Machine-learning estimates, not calculations

Zr$_2$Si(211)/La$_2$O$_2$S(0001) was studied in ML-estimated r2SCAN+rVV10 (remark: this method failed a lab check: work of separation), where its interfacial work of separation equals 1.5 J/m2.
Sc$_2$S$_3$(001)/4H SiC(10$\bar{1}$0) was studied in ML-estimated r2SCAN+rVV10, where its interfacial work of separation equals 1.2 J/m2.
Within ML-estimated r2SCAN+rVV10, a Sr(111)/YOF(0001) stack (remark: this method failed a lab check: a work of adhesion's change between two substrates) is found to have an interfacial work of separation of 0.5 J/m2.
Within ML-estimated r2SCAN+rVV10, Mg(10$\bar{1}$1)/MgTiO$_3$(10$\bar{1}$4) (remark: this method failed a lab check: work of separation) is found to have an interfacial work of separation of 1.2 J/m2.
Within ML-estimated r2SCAN+rVV10, HfRu(110)/Nb$_5$Se$_4$(110) is found to have an interfacial work of separation of 2.3 J/m2.
Within ML-estimated r2SCAN+rVV10, Pmmn Ag3Sn(001) on I41md NbP(101) is found to have an interfacial work of separation of 2 J/m2.
Within ML-estimated r2SCAN+rVV10, Ru(10$\bar{1}$1)/ZnPtF$_6$(01$\bar{1}$2) (remark: this method failed a lab check: work of separation) is found to have an interfacial work of separation of 1.2 J/m2.
Within ML-estimated r2SCAN+rVV10, TaP(101)/CaCrO$_4$(110) (remark: this method failed a lab check: work of separation) is found to have an interfacial work of separation of 1.3 J/m2.
Within ML-estimated r2SCAN+rVV10, ScAl$_3$(111)/CaMg$_2$As$_2$(0001) (remark: this method failed a lab check: work of separation) is found to have an interfacial work of separation of 1 J/m2.
Within ML-estimated r2SCAN+rVV10, LaGa$_2$(0001)/CuAlS$_2$(110) (remark: this method failed a lab check: work of separation) is found to have an interfacial work of separation of 1.6 J/m2.
AlInAs$_2$(100) [zincblende (110)]/Sr$_2$GeSe$_4$(100) was studied in ML-estimated r2SCAN+rVV10, where its interfacial work of separation equals 0.6 J/m2.
NbSi$_2$(10$\bar{1}$0)/Ag$_2$GeO$_3$(011) was studied in ML-estimated r2SCAN+rVV10 (remark: this method failed a lab check: work of separation), where its interfacial work of separation equals 2.8 J/m2.